K4GaF7 in C2/m by ML-r²SCAN+rVV10 -> m$_{h}$* 20.0 m₀